Estimated by a model fitted to DFT

Fm-3m ThGe(100) on R-3m PtCoO2(0001) by ML-r²SCAN+rVV10 -> work of separation 5 J m-2
Pt (111)/Si-terminated V3Si (111) (A15 type) interface by ML-r²SCAN+rVV10 (remark: this method has passed no lab check, and failed one on pairs that react) -> work of separation 5 J m-2